Estimates, from a fitted model

Each compound, then its ML-estimated Debye temperature [K]
CsZn2S3 230
Cs3NaSn4 120
Ta$_{0.8}$Mg$_{0.2}$ 250
Tm$_{0.816}$Fe$_{0.144}$Te 190
Li$_2$Nd$_2$SiGe 340
Rb2Ga2P3 (P21/c) 240
ZrNi$_2$As$_2$ 320
Y$_5$SiB$_2$ 330
V$_3$Ru (Immm, #71) 500
V3Ni3Sb4 310
Ni$_{0.2}$Au$_{0.8}$ (Fm$\bar{3}$m, #225) 190
TiPd$_2$In 240
NdGe3Ru 300
Sr$_{0.6}$Ca$_{0.4}$FeGe 280
CaB3Pt 440
Al$_3$Au 320
Te$_2$Pd$_{0.66}$Au$_{0.34}$ 190
Ca$_{11}$Sb$_{10}$ 250
O$_2$BPt (P6$_3$/mmc, #194) 400
NbO$_2$B$_2$ 670
Rb$_2$Pd$_3$B 160
S$_6$Zn$_2$WPb 210
ReTe2 170
CeZrAsO 290
Hf$_5$Ga$_{2.9}$Sn$_{0.1}$ 280
Fe$_7$Ag (Fm$\bar{3}$m, #225) 360
F2 160
Ta$_4$Os$_3$S$_{16}$ 230
K2Rh3As3 220
YSiPt 300
Pr(Ga3Ru)4 330
La$_2$Cr$_2$C$_3$ 350